Calculated results with some random noise added

compound	space group	case	theory	remark	result
4H-SiC	P63mc	Si on C's site next to interstitial O	approximate HSE06	-	pair binding energy for a Fermi level at the conduction band's bottom 0.2 eV
silicon	-	B_Si substitutional defect adjacent to the Au-on-Si substitution	approximate HSE06	-	reaction energy gain for Au_Si(0) + B_Si(-1) → Au_Si–B_Si(-1) -0.22 eV
monoclinic ZrO2	-	one N atom in place of a host O atom paired with C at a site normally held by O at nearest-neighbour distance	approximate HSE06	a level of C_O–N_O may be missing	binding energy of the complex formed via C_O(-2) + N_O(-1) → C_O–N_O(-3) -0.65 eV
bixbyite Y2O3	-	F at a site normally held by O as a nearest neighbour of a single H interstitial	approximate HSE06	-	charge-conserving binding energy for F_O(0) + H_i(-1) → F_O–H_i(-1) -0.3 eV